Output of a DFT surrogate for materials that may not exist (not calculations).

When Zn₃AlPTe₃ (Amm2) is calculated with ML-r²SCAN, the electronic permittivity by r2SCAN is 7.97.
When the point defect Liᵢ in LN (LiNbO₃) (R3c) is calculated with ML-HSE (remark: further charges may be stable), the transition level above valence band (+1/0) is 4.47 eV.
When melt-quenched amorphous Si₁₆P₂₅Te₃₈S₂₁ (at.%) is calculated with ML-r2SCAN+rVV10 (remark: a learned potential made the glass), the Young's modulus is 18.1 GPa.
When ZnBeS₂ (I4̄2d) is calculated with ML-GW (G₀W₀@r2SCAN), the predicted band gap is 4.80 eV.